| compound | symmetry | system | theory | remark | transition level above valence band (+1/0) [eV] |
|---|---|---|---|---|---|
| barium bismuth oxide BaBiO3 | No. 148 | Co_Bi | ML-DD-RSH-CAM | further charges may be stable | 0.18 |
| Zn8Se7Te | No. 216 | Te_i | ML-r2SCAN with HSE06 band edges | further charges may be stable | 0.50 |
| vanadium copper oxide V2Cu15O18 | No. 31 | vanadium-on-copper antisite defect | ML-r2SCAN with HSE06 band edges | further charges may be stable | 1.52 |
| zirconium ruthenium oxide ZrRuO4 | No. 159 | Ru_Zr | ML-DD-RSH-CAM | further charges may be stable | 0.68 |
| Cu2HgSiTe3S | No. 8 | Ca_Cu | ML-r2SCAN+rVV10 with HSE06 band edges | further charges may be stable | 0.76 |
| LaAcO2Te | Cmcm | O on Te's site | ML-HSE06 | further charges may be stable | 0.33 |
| calcium bismuth vanadium oxide CaBi6V4O20 | No. 2 | F_O | ML-HSE06 | further charges may be stable | 2.73 |
| ZnGeAsP | No. 9 | Al_Zn | ML-HSE06 | further charges may be stable | 1.60 |